Output of a DFT surrogate for known or invented materials (not first-principles results):

We ran ML-r²SCAN on BeB12C2 in R-3m and found that its B is 233 GPa.
We ran ML-r²SCAN on Ba4Ni3Pt in Pmm2 and found that its B is 25 GPa.
We ran ML-r2SCAN+rVV10 on YMn2Te4 in C2, monoclinic and found that its B is 39 GPa.
When Dy2CuO4 in I4/mmm, tetragonal is calculated with ML-r²SCAN, the B is 158 GPa.
When ZrHf3Co2 in P4/mmm, tetragonal is calculated with ML-r²SCAN, the B is 123 GPa.
We ran ML-r²SCAN on AlV2Fe6Ir3 in I4/mcm, tetragonal and found that its B is 201 GPa.
When CuCd2Sn4 in Fd-3m is calculated with ML-r2SCAN+rVV10, the B is 57 GPa.
We ran ML-r²SCAN on AgIn5Se8 in P1, triclinic and found that its B is 31 GPa.
When MgCdSn2P4 in I-4, tetragonal is calculated with ML-r²SCAN, the B is 64 GPa.
When Hf3Mn3Ge2Si in P-62m, hexagonal is calculated with ML-r²SCAN, the B is 133 GPa.
When BaMg6Si2As2 in R-3m, rhombohedral is calculated with ML-r²SCAN, the B is 52 GPa.
We ran ML-r²SCAN on Mg9Zn6AgSn6 in Pmmm, orthorhombic and found that its B is 55 GPa.